These calculated values have been blurred a little, so none is exact

HfO2 [Pca21], La on Hf's site next to Mg on Hf's site; approximate HSE06 hybrid DFT (remark: the host may rearrange around La_Hf–Mg_Hf(+2); the host may rearrange around La_Hf–Mg_Hf(+1)); transition level above valence band (+2/+1) 0.52 eV